Learned estimates of DFT results for real and hypothetical materials (not calculations):

Q: What does ML-DFT-r2SCAN give for TiMnRh2 in P4/mmm?
A: The λ × ρ_0 is 30 ×10⁻¹⁶ Ω m².

Q: What does ML-DFT-r2SCAN give for Hf5Si16Zr15 in P63/mcm, hexagonal?
A: The λ × ρ_0 is 29 ×10⁻¹⁶ Ω m².

Task: estimate the ML-DFT-r2SCAN result for Al9La12O34Zn5 in Cmmm, orthorhombic.
Answer: λ × ρ_0 96 ×10⁻¹⁶ Ω m²

Q: What does ML-DFT-r2SCAN give for Cu2GaRbS4 in Ama2, orthorhombic?
A: The λ × ρ_0 is 39 ×10⁻¹⁶ Ω m².

Q: What does ML-DFT-r2SCAN give for Al3MnSr in I4/mmm, tetragonal?
A: The λ × ρ_0 is 57 ×10⁻¹⁶ Ω m².

Q: What does ML-DFT-r2SCAN give for CrTi3Te8 in C2/m?
A: The λ × ρ_0 is 41 ×10⁻¹⁶ Ω m².

Q: What does ML-DFT-r2SCAN give for Al4Cu6NpY in Pmc21, orthorhombic?
A: The λ × ρ_0 is 25 ×10⁻¹⁶ Ω m².

Task: estimate the ML-DFT-r2SCAN result for Ag14Mg3Pd9Sr7 in P-4m2, tetragonal.
Answer: λ × ρ_0 23 ×10⁻¹⁶ Ω m²

Q: What does ML-DFT-r2SCAN give for FePt5Y in P4/mmm, tetragonal?
A: The λ × ρ_0 is 16 ×10⁻¹⁶ Ω m².

Task: estimate the ML-DFT-r2SCAN result for InMg2Ta2 in C2/m, monoclinic.
Answer: λ × ρ_0 17 ×10⁻¹⁶ Ω m²

Q: What does ML-DFT-r2SCAN give for Mg20ZrAlRh3 in Amm2?
A: The λ × ρ_0 is 22 ×10⁻¹⁶ Ω m².

Q: What does ML-DFT-r2SCAN give for NTi6Zn in P-1, triclinic?
A: The λ × ρ_0 is 25 ×10⁻¹⁶ Ω m².

Task: estimate the ML-DFT-r2SCAN result for Cr2LaSi2 in I4/mmm, tetragonal.
Answer: λ × ρ_0 26 ×10⁻¹⁶ Ω m²

Q: What does ML-r2SCAN+rVV10 give for AsBiGeSr2 in P21/m, monoclinic?
A: The λ × ρ_0 is 259 ×10⁻¹⁶ Ω m².

Task: estimate the ML-DFT-r2SCAN result for Al6InMn in P4/mmm, tetragonal.
Answer: λ × ρ_0 13 ×10⁻¹⁶ Ω m²

Q: What does ML-DFT-r2SCAN give for B4NbTa in Immm, orthorhombic?
A: The λ × ρ_0 is 7 ×10⁻¹⁶ Ω m².

Q: What does ML-DFT-r2SCAN give for AuCa2Ge3Pd4 in P-4m2, tetragonal?
A: The λ × ρ_0 is 13 ×10⁻¹⁶ Ω m².

Q: What does ML-DFT-r2SCAN give for CoFeNiRh in Pmmm, orthorhombic?
A: The λ × ρ_0 is 8 ×10⁻¹⁶ Ω m².

Task: estimate the ML-DFT-r2SCAN result for Ag3Mg2Ni8 in P-1, triclinic.
Answer: λ × ρ_0 13 ×10⁻¹⁶ Ω m²

Q: What does ML-DFT-r2SCAN give for CaNiV2 in R-3m, rhombohedral?
A: The λ × ρ_0 is 21 ×10⁻¹⁶ Ω m².

Q: What does ML-r2SCAN+rVV10 give for Ca6Ni4S6Te5 in P1, triclinic?
A: The λ × ρ_0 is 78 ×10⁻¹⁶ Ω m².

Task: estimate the ML-DFT-r2SCAN result for Fe3ScTa2 in P4/mmm, tetragonal.
Answer: λ × ρ_0 18 ×10⁻¹⁶ Ω m²

Task: estimate the ML-DFT-r2SCAN result for Au4GaMg3 in P4/mmm, tetragonal.
Answer: λ × ρ_0 11 ×10⁻¹⁶ Ω m²

Task: estimate the ML-r2SCAN+rVV10 result for SnVTe4 in Cm.
Answer: λ × ρ_0 45 ×10⁻¹⁶ Ω m²

Task: estimate the ML-DFT-r2SCAN result for Mg16SrTi12 in R3m, rhombohedral.
Answer: λ × ρ_0 41 ×10⁻¹⁶ Ω m²

Q: What does ML-DFT-r2SCAN give for Co2Ge5Ni2Ta3 in P-6m2, hexagonal?
A: The λ × ρ_0 is 32 ×10⁻¹⁶ Ω m².

Q: What does ML-DFT-r2SCAN give for Ba7O2Y3 in Cmmm, orthorhombic?
A: The λ × ρ_0 is 53 ×10⁻¹⁶ Ω m².

Task: estimate the ML-DFT-r2SCAN result for AsRu2Sn in Amm2, orthorhombic.
Answer: λ × ρ_0 19 ×10⁻¹⁶ Ω m²

Task: estimate the ML-DFT-r2SCAN result for SrBiSi2 in Cmcm.
Answer: λ × ρ_0 21 ×10⁻¹⁶ Ω m²

Q: What does ML-DFT-r2SCAN give for CLa6Pd2Pt in P21/c, monoclinic?
A: The λ × ρ_0 is 35 ×10⁻¹⁶ Ω m².

Task: estimate the ML-DFT-r2SCAN result for AsAu3Ba2 in Fmmm, orthorhombic.
Answer: λ × ρ_0 41 ×10⁻¹⁶ Ω m²

Q: What does ML-DFT-r2SCAN give for Ce2N4Np in Pbam, orthorhombic?
A: The λ × ρ_0 is 91 ×10⁻¹⁶ Ω m².